crystal  symmetry  system  functional  remark  result
In0.5Al0.25Ga0.25P/InP heterojunction, pseudomorphic on InAs(001)  -  -  ML-HSE06 + SOC  this method failed a lab check  electron barrier from the first layer into the second -0.26 eV
CoWBO6  P4/nnc  -  ML-hybrid DFT (HSE06)  -  electronic permittivity 5.78
C23H16S  P-1, #2  -  ML-r²SCAN+rVV10  -  hole mass 6.4 m_e
Sc3Co4  Cmcm  -  ML-DFT (PBEsol)  -  shear modulus 44.9 GPa
SbAgS2  Pm, #6  -  ML-r²SCAN+rVV10  -  formation energy -0.21 eV per atom
CsNb(AsO4)2 (1 0 -1)  C2/m, #12  from the bulk band edges  ML-hybrid DFT (HSE06)  -  ionization potential 9.25 eV
AlSe  P63mc  neutral Se vacancy, Se-rich  ML-r²SCAN+rVV10  -  formation energy 3.73 eV
Ti3Hg  P6_3/mmc, #194  -  ML-DFT (r2SCAN)  -  mean linear thermal expansion at 300 K 9.7 ppm/K
RbTe3O6F  R-3, #148  -  ML-DFT (r2SCAN)  without LO-TO splitting  highest zone-center phonon frequency 766 cm⁻¹
LiInGeO4  Pnma  -  ML-DFT (r2SCAN)  without LO-TO splitting  highest zone-center phonon frequency 844 cm⁻¹
amorphous Si0.457C0.3N0.243:H (30 at.% H, 2.728 g/cc)  -  -  ML-r²SCAN+rVV10  a learned potential made the glass  formation energy -0.28 eV/atom
Sc2Ni3Be  P6_3/mmc, #194  interstitial Sc diffusion, path: the easiest  ML-r²SCAN on a learned potential's paths  -  migration barrier 0.52 eV
Ge9Si  I-4m2, #119  -  ML-DFT (r2SCAN)  -  bulk modulus 74 GPa
Cs2V5O13  I4mm  -  ML-r²SCAN+U  -  predicted band gap 1.28 eV
fcc aluminium  -  dilute P solute  ML-DFT (r2SCAN)  -  heat of solution from its element 0.69 eV
BN(0001) (P6_3/mmc)/SrTiO3(110) (Pm-3m) heterostructure  -  -  ML-r²SCAN+rVV10 with HSE06 band edges  -  valence offset (film less substrate) 0.79 eV
amorphous SiNbON (29.5 at.% Si, 8.3 at.% Nb, 27.4 at.% O and 34.9 at.% N)  -  -  ML-r²SCAN+rVV10  a learned potential made the glass  density 3.42 g/cm³
film of Li(110) on corundum-structured Al2O3(0001)  -  -  ML-r²SCAN+rVV10  this method failed a lab check  work of separation 1.69 J/m²
amorphous Se-As-Te-P (29 at.% As, 15 at.% Te and 12 at.% P, balance Se)  -  -  ML-r²SCAN+rVV10  a learned potential made the glass  density 4.47 g/cm³
crystalline TaRu–amorphous HfO2 interface  -  -  ML-DFT (r2SCAN)  a learned potential made the glass  unrelaxed work of separation 3.37 J/m²
PbHfO3/SrZr0.5Sn0.5O3 heterojunction, pseudomorphic on Sr0.5Pb0.5HfO3(001)  -  -  an ML model of a dielectric-dependent hybrid + SOC  this method failed a lab check  hole barrier from the first layer into the second 1.38 eV
Na2CdTeS  Ima2  -  ML-DFT (r2SCAN)  -  formation energy -1.01 eV per atom
Fe11V2O4(AsO4)7  P1, #1  -  ML-r²SCAN+U  -  predicted band gap 1.16 eV
amorphous SiYScON (25.8 at.% Si, 9.4 at.% Y, 3.9 at.% Sc, 39.6 at.% O and 21.3 at.% N)  -  -  ML-DFT (r2SCAN)  a learned potential made the glass  formation energy -2.50 eV/atom